Crystal; Symmetry; Method; Remark; Result
interface of In0.1875Al0.125Ga0.6875As with Zn0.6875Cd0.3125S0.4375Se0.5625 grown on GaAs(001); -; ML-HSE06 + spin-orbit coupling; this method failed a lab check; conduction band offset E_c(second layer) − E_c(first layer) -0.1 eV
YGaBN3; Pmm2, no. 25; ML-r²SCAN; -; estimated energy gap 1.7 eV
HgAgCuGeTe2O2; P1, no. 1; ML-r²SCAN; -; ε_∞ (r2SCAN) 10
1L MoTe2/Ti(0001); -; ML-r2SCAN+rVV10; -; unrelaxed W_sep 1.6 J m⁻²